Estimates, from a fitted model

ML-estimated room-temperature thermal conductivity [W/m·K]
Zr1.0752B0.0448Ir0.98Sb0.9 | 6.5
Fe0.72Co0.28Se | 2.74